Estimates from a network trained on simulations for known or invented materials (not first-principles results):

With ML-r2SCAN with HSE06's shift, we obtain for amorphous Ta40N37Ga23 oxide (remark: a learned potential made the glass; this method failed a lab check) a predicted E_Tauc of 4.3 eV.